Machine-learning estimates, not calculations

β-silicon carbide, fluorine–strontium complex (F$_{C}$–Sr$_{Si}$) by surrogate HSE06 hybrid DFT (remark: shallow levels aren't counted) -> (-/0) level's depth below the conduction band minimum 0.4 eV
wurtzite BeO (space group P63mc), Ag on Be's site next to Li on Be's site by surrogate HSE06 hybrid DFT -> pairing energy (positive = bound) for (Ag$_{Be}$-Li$_{Be}$)$^{×}$ formed from Ag$_{Be}^{×}$ + Li$_{Be}^{×}$ 0.85 eV
indium phosphide, iron–tantalum complex (Fe$_{In}$–Ta$_{In}$) by surrogate HSE06 hybrid DFT (remark: shallow levels aren't counted) -> (+/2+) level relative to the valence band maximum 0.11 eV
fluorite-type calcium fluoride, migration of the chromium interstitial, charge state +3 by ML-predicted HSE06 hybrid DFT -> migration barrier 2.33 eV